Within ML-r2SCAN+rVV10 shifted to the HSE06 gap, AlBiTe$_3$ (C2/m) is found to have a birefringence at long wavelengths of 0.42. Within ML-r2SCAN shifted to the HSE06 gap, CeLiNaO$_3$ (P2$_1$/m) is found to have a birefringence at long wavelengths of 0.160. Within ML-r2SCAN shifted to the HSE06 gap, LiO$_6$TaW (P1) is found to have a birefringence at long wavelengths of 0.105. Within ML-r2SCAN shifted to the HSE06 gap, iridium tetrafluoride (C2/c) is found to have a birefringence at long wavelengths of 0.269. Within ML-r2SCAN shifted to the HSE06 gap, Au$_4$CsF$_{16}$IrTl (P$\bar{1}$) is found to have a birefringence at long wavelengths of 0.41. Within ML-r2SCAN+rVV10 shifted to the HSE06 gap, Br$_3$Cl$_6$F$_4$H$_2$V$_3$ (C2) is found to have a birefringence at long wavelengths of 0.31. Ra2SeS (R-3m) was studied in ML-r2SCAN+rVV10 shifted to the HSE06 gap, where its birefringence at long wavelengths equals 0.0025. Within ML-r2SCAN+rVV10 shifted to the HSE06 gap, NaUH2Br4Cl4 (Cm) is found to have a birefringence at long wavelengths of 0.070. Cr$_2$MnO$_8$Sr (R$\bar{3}$) was studied in ML-r2SCAN shifted to the HSE06 gap, where its birefringence at long wavelengths equals 0.064. Within ML-r2SCAN shifted to the HSE06 gap, Cs3La(AsO4)2 (P-3m1) is found to have a birefringence at long wavelengths of 0.0194. Within ML-r2SCAN shifted to the HSE06 gap, BaSr2(PO4)2 (R-3m) is found to have a birefringence at long wavelengths of 0.0071. CdF$_5$K$_2$Rb (I4/mcm) was studied in ML-r2SCAN shifted to the HSE06 gap, where its birefringence at long wavelengths equals 0.0081. K4ScNp3S8 (Cm) was studied in ML-r2SCAN+rVV10 shifted to the HSE06 gap, where its birefringence at long wavelengths equals 0.42. C$_{15}$H$_{12}$Br$_4$O (P$\bar{1}$) was studied in ML-r2SCAN+rVV10 shifted to the HSE06 gap, where its birefringence at long wavelengths equals 0.32. Tl2PbGeCl6 (P-1) was studied in ML-r2SCAN+U+rVV10 shifted to the HSE06 gap, where its birefringence at long wavelengths equals 0.047. As$_2$KMg$_2$Na (P4mm) was studied in ML-r2SCAN+rVV10 shifted to the HSE06 gap, where its birefringence at long wavelengths equals 0.054. BiHg$_2$I$_2$ (P2$_1$2$_1$2$_1$) was studied in ML-r2SCAN+rVV10 shifted to the HSE06 gap, where its birefringence at long wavelengths equals 0.175. KAuPSeTe2 (C2/m) was studied in ML-r2SCAN+rVV10 shifted to the HSE06 gap, where its birefringence at long wavelengths equals 0.33. As$_2$NaRbSr$_2$ (P4mm) was studied in ML-r2SCAN+rVV10 shifted to the HSE06 gap, where its birefringence at long wavelengths equals 0.0245. Within ML-r2SCAN+rVV10 shifted to the HSE06 gap, C11H12O7Se (P21/m) is found to have a birefringence at long wavelengths of 0.249. FO$_{12}$Sn$_5$V$_3$ (P6$_3$/m) was studied in ML-r2SCAN shifted to the HSE06 gap, where its birefringence at long wavelengths equals 0.035. BaNb$_4$O$_{10}$ (Pmn2$_1$) was studied in ML-r2SCAN+U shifted to the HSE06 gap, where its birefringence at long wavelengths equals 0.74. Within ML-r2SCAN shifted to the HSE06 gap+SOC, Cl$_7$H$_8$N$_2$Pa (P2$_1$/c) is found to have a birefringence at long wavelengths of 0.0240. AuLaO$_2$ (P6$_3$/mmc) was studied in ML-r2SCAN shifted to the HSE06 gap+SOC, where its birefringence at long wavelengths equals 0.098. AcCr$_2$O$_8$Rb (P$\bar{3}$m1) was studied in ML-r2SCAN shifted to the HSE06 gap, where its birefringence at long wavelengths equals 0.028. Within ML-r2SCAN shifted to the HSE06 gap, Cu$_5$O$_{10}$V$_2$ (P$\bar{1}$) is found to have a birefringence at long wavelengths of 0.211. Within ML-r2SCAN shifted to the HSE06 gap, B$_2$Ba$_2$HgO$_6$ (P2$_1$/m) is found to have a birefringence at long wavelengths of 0.118. F$_7$InNi$_2$ (R3m) was studied in ML-r2SCAN shifted to the HSE06 gap, where its birefringence at long wavelengths equals 0.0147. C$_{20}$H$_{24}$N$_2$O$_{14}$Rb$_2$ (P$\bar{1}$) was studied in ML-r2SCAN+rVV10 shifted to the HSE06 gap, where its birefringence at long wavelengths equals 0.41. Within ML-r2SCAN shifted to the HSE06 gap, ordered Al$_{0.8}$In$_{1.2}$O$_3$ (R3) is found to have a birefringence at long wavelengths of 0.0208. ordered CaSe$_{0.75}$S$_{0.25}$ (I$\bar{4}$2m) was studied in ML-r2SCAN shifted to the HSE06 gap, where its birefringence at long wavelengths equals 0.0076. Ra6Bi3As (Pmm2) was studied in ML-r2SCAN+rVV10 shifted to the HSE06 gap, where its birefringence at long wavelengths equals 0.094.